crystal  method  remark  result
GaP/In₀.₂₅Al₀.₇₅As₀.₇₅P₀.₂₅ heterojunction, (001) orientation, at the in-plane lattice constant of GaAs  ML-HSE06 + SOC  this method failed a lab check  band offset CBM(second layer) − CBM(first layer) 0.1 eV
Cu(111) on YF3(001) (β-YF3 structure)  ML-r2SCAN+rVV10  this method failed a lab check  interface separation energy 0.6 J m-2